# Learned estimates of DFT results for known or invented materials

Within ML-r²SCAN, a (101)-oriented ZnZrN₂ surface [No. 122] (from the bulk band edges) is found to have an IP of 5.18 eV.